A fitted model's guesses for known or invented materials (not calculations)

ML-RPBE run on orthorhombic GdFeO3(100) surface finished: DFT-RPBE adsorption energy E_ads of O = 2.09 eV
ML-r²SCAN run on a-SiO2–Al2O3 (91.3 mol% SiO2, 8.7 mol% Al2O3) (remark: a learned potential made the glass) finished: estimated gap with tail states = 5.05 eV
ML-r²SCAN+rVV10 with HSE06 band edges run on InTe (100) on top of CaO2 (001), coincidence cell 2 (remark: this method failed a lab check) finished: n-SBH = 3.08 eV
ML-r²SCAN+U run on Rb2MgNiF6 in P4/mmm finished: bulk modulus B = 77 GPa
ML-r²SCAN+D3 run on a-Si19Te42Se39 (at.%) (remark: a learned potential made the glass) finished: energy of formation = -0.13 eV per atom
ML-r²SCAN+rVV10 run on ordered Mg0.6Hg0.4Se in Fmm2 finished: average lattice thermal conductivity κL at 300 K without isotope scattering (Boltzmann transport equation, r2SCAN) = 0.96 W/m-K
ML-r²SCAN with HSE06 band edges run on Cd2SeTe (001) with a Zr2Si overlayer (remark: this method failed a lab check) finished: n-SBH = -0.03 eV
ML-r²SCAN run on KMgFe(CN)6(10-11) surface in P-31c, from the bulk band edges finished: valence band maximum below the vacuum level = 6.48 eV
ML-r²SCAN run on Na6AcSi4Pb3S12 in P-1 finished: bulk modulus B = 31.1 GPa
ML-r²SCAN run on Fr2Pd3Se4 in Fmmm finished: heat of formation = -0.86 eV per atom
ML-r²SCAN run on Ir3CoC4 in Immm, (101) surface finished: surface energy σ = 1.81 J/m^2
ML-r²SCAN with HSE06 band edges run on β-Ga2O3 (-201) with a Zn overlayer (remark: this method failed a lab check) finished: n-SBH = 0.23 eV
ML-r²SCAN+rVV10 run on Fe(110) on MoSi-ended Mo5Si3(110) (W5Si3 structure) (remark: this method failed a lab check) finished: W_sep = 4.52 J/m^2
ML-r²SCAN run on amorphous SiO2–HfO2 dielectric stack incorporating an interlayer of gadolinium oxide (remark: a learned potential made the glass; this method failed a lab check; the HfO2 is largely crystalline) finished: Vt shift = -0.446 V
ML-r²SCAN run on Tl3Ga9O2Se13 in P-6 finished: static εr = 20.9
ML-r²SCAN+rVV10 run on ordered InAs0.875P0.125 in F-43m (remark: without LO-TO splitting) finished: highest phonon wavenumber at q = 0 (without LO–TO splitting) = 283 cm⁻¹
ML-r²SCAN run on Mn2O(AsO4) in C2/c, (10-1) facet finished: surface energy σ = 0.73 J/m^2
ML-r²SCAN+rVV10 run on Pm-3m YMg(110) on Fm-3m Cu(100), fit 4 (remark: this method failed a lab check) finished: W_sep = 2.79 J/m^2
ML-r²SCAN run on amorphous SiO2/HfO2 with an oxide layer of 75% Pb and 25% Y (remark: a learned potential made the glass; this method failed a lab check; the HfO2 is largely crystalline) finished: Vt shift = -0.797 V
ML-r²SCAN+rVV10 run on monolayer SnS2 on Hf(0001) finished: unrelaxed work of separation W_sep = 8.51 J/m^2
ML-HSE run on Ba2CaO3 in P-3m1 finished: electronic dielectric constant = 3.63
ML-r²SCAN+rVV10 run on SrLaCuSe3(001) surface in Pnma, from the bulk band edges finished: valence band maximum below the vacuum level = 3.28 eV
ML-r²SCAN run on Zr4Sc2N(001) surface in I41/amd finished: E_ads(H) from r2SCAN = -1.13 eV
ML-HSE06+SOC run on Si0.03125Ge0.875Sn0.09375/ZnS0.375Se0.625 interface on a (001) Ge substrate (remark: this method failed a lab check) finished: Ec(ZnS0.375Se0.625) - Ec(Si0.03125Ge0.875Sn0.09375) = 0.10 eV
ML-r²SCAN+rVV10 run on Sb3O5F4 in C2/c finished: heat of formation = -1.82 eV per atom
ML-RPBE run on ErMn6Sn6 in P6/mmm, (21-30) surface finished: DFT-RPBE adsorption energy E_ads of H = -0.46 eV
ML-LDA run on Ir3Ge2S in P21/c finished: elastic shear modulus = 82 GPa
ML-r²SCAN run on ZnGeWO6 in P-31c finished: me* = 0.89 m_e
ML-RPBE run on ZrPdAl2(010) surface in Cmcm finished: DFT-RPBE adsorption energy E_ads of C = 1.47 eV
ML-r²SCAN+rVV10 run on P4/nmm ZrSiS(001) on I41/a ZrGeO4(001) (remark: this method failed a lab check) finished: W_sep = 0.47 J/m^2
ML-r²SCAN+rVV10 run on a-Mg41Sb37Se22 (at.%) (remark: a learned potential made the glass) finished: density = 4.45 g/cc
ML-r²SCAN+rVV10 with HSE06 band edges run on LaBiSe3 in Cmcm, P substitutional on Se (PSe) (remark: further charges may be stable) finished: acceptor level (0/-) above Ev = 0.10 eV